Estimates for ideal, clean interfaces

Mo(110) (Im-3m)/CdAs2O6(10-11) (P-31m) by ML-predicted r²SCAN+rVV10 (remark: this method failed a lab check: work of separation) → work of separation 2.94 J/m²
Ag(110) (Fm-3m)/PrMg(110) (Pm-3m) by ML-predicted r²SCAN+rVV10 → work of separation 1.96 J/m²
WP2(111) (Cmc21)/MgB2(10-10) (P6/mmm) by ML-predicted r²SCAN+rVV10 → work of separation 3.02 J/m²
SnO2(110) with a Pb(111) overlayer by ML-predicted r²SCAN+rVV10 (remark: this method failed a lab check: a work of adhesion's change between two substrates) → work of separation 0.97 J/m²